| compound | space group | theory | result |
|---|---|---|---|
| molybdenum tungsten oxide Mo₂W₃O₁₅ | Aem2 | ML-r2SCAN | clamped-ion permittivity ε∞ computed with the r2SCAN functional 5.0 |
| KCaInSb2 | Cmc21 | ML-HSE06 | high-frequency dielectric constant ε∞ 10 |
| Sr2MnO3F | P4/nmm | ML-r2SCAN+U and HSE06 | high-frequency dielectric constant ε∞ 3.7 |
| K5Fe8Te10 | I4/m | ML-r2SCAN | clamped-ion permittivity ε∞ computed with the r2SCAN functional 9 |
| indium gallium phosphide InGa₂P₃ | Cc | ML-r2SCANh | high-frequency dielectric constant ε∞ 9 |
| Al₃Sc₄Y₃B₂O₁₈ | P2 | ML-PBEsol+U | high-frequency dielectric constant ε∞ 4.1 |
| rubidium niobium telluride Rb₃NbTe₄ | P4̄3m | ML-r2SCAN | high-frequency dielectric constant ε∞ 4.2 |
| Ga₃ScAmFr₂O₁₀ | Cc | ML-r2SCAN and HSE06 | high-frequency dielectric constant ε∞ 3.6 |
| Co₂CO₄ | Imma | ML-HSE06 | high-frequency dielectric constant ε∞ 3.6 |
| C₂₁H₁₀BrClMnNO₄ | P1̄ | ML-r2SCAN | clamped-ion permittivity ε∞ computed with the r2SCAN functional 3.4 |
| strontium lanthanum gallium oxide Sr₂LaGaO₅ | Fmmm | ML-r2SCAN | clamped-ion permittivity ε∞ computed with the r2SCAN functional 3.9 |
| Bi₂OSe₂ | P4/nmm | ML-r2SCAN | clamped-ion permittivity ε∞ computed with the r2SCAN functional 17 |
| RbLiMo3O10 | Pnma | ML-r2SCAN | high-frequency dielectric constant ε∞ 3.7 |
| francium gold chloride Fr₂AuCl₅ | I4mm | ML-r2SCAN and r2SCAN+rVV10 | high-frequency dielectric constant ε∞ 3.7 |
| TaYOP₂ | Fmmm | ML-HSE06 | high-frequency dielectric constant ε∞ 16 |
| Si2CS2 | I-4m2 | ML-r2SCAN | clamped-ion permittivity ε∞ computed with the r2SCAN functional 6.1 |
| praseodymium bismuth lead oxide Pr₁₂Bi₄Pb₃O₂₇ | P1̄ | ML-r2SCAN | high-frequency dielectric constant ε∞ 4.7 |
| Nd₃BrO₇ | C222₁ | ML-r2SCAN | clamped-ion permittivity ε∞ computed with the r2SCAN functional 4.5 |
| barium yttrium platinum oxide BaY₂PtO₅ | P4/mbm | ML-r2SCAN | high-frequency dielectric constant ε∞ 5.1 |
| strontium sulphate | P2₁/c | ML-r2SCAN | high-frequency dielectric constant ε∞ 2.6 |
| Cd₄Te₂SeS | I4̄2m | ML-r2SCAN and r2SCAN+rVV10 | high-frequency dielectric constant ε∞ 6.9 |
| CaHf4(PO4)6 | Pbam | ML-HSE06 | high-frequency dielectric constant ε∞ 2.7 |
| Rb2C2O4 | Pbam | ML-r2SCAN | high-frequency dielectric constant ε∞ 2.4 |
| Sn₃Te₅O₄F₃₄ | I4₁/a | ML-r2SCAN | clamped-ion permittivity ε∞ computed with the r2SCAN functional 2.2 |
| calcium bismuth gallium oxide CaBiGa₃O₇ | Cmm2 | ML-HSE06 | high-frequency dielectric constant ε∞ 3.6 |
| PdPt2S3 | P42/mmc | ML-HSE06 | high-frequency dielectric constant ε∞ 11 |
| lutetium oxide bromide | P4/nmm | ML-r2SCAN and r2SCAN+rVV10 | high-frequency dielectric constant ε∞ 4.1 |
| MgGa2GeN4 | I-42m | ML-HSE06 | high-frequency dielectric constant ε∞ 4.9 |
| hafnium nickel aluminum antimonide Hf₂Ni₂AlSb | I4̄2d | ML-r2SCAN | clamped-ion permittivity ε∞ computed with the r2SCAN functional 20 |
| silver dysprosium selenide AgDySe₂ | P3̄m1 | ML-HSE06 | high-frequency dielectric constant ε∞ 7.7 |
| AgIn₂Sc₂K₃O₆ | P1 | ML-r2SCAN | clamped-ion permittivity ε∞ computed with the r2SCAN functional 4.8 |
| AsHS₂ | Pna2₁ | ML-HSE06+D3 | high-frequency dielectric constant ε∞ 4.8 |